Estimates for ideal, clean interfaces

Be(0001) in contact with C(111) (diamond type) by ML-predicted r2SCAN+rVV10 (remark: this method failed its lab check) → work of separation 0.9 J m-2
monoclinic BiO2(111) deposited on tetragonal ZnCN2(110) by ML-predicted r2SCAN+rVV10 → work of separation 0.8 J m-2
cubic TaN(100) deposited on tetragonal FePd(001) by ML-predicted r2SCAN+rVV10 → work of separation 3.6 J m-2
hexagonal MgB2(10-11) deposited on cubic RuSi(100) by ML-predicted r2SCAN+rVV10 (remark: this method failed a lab check: work of separation) → work of separation 3 J m-2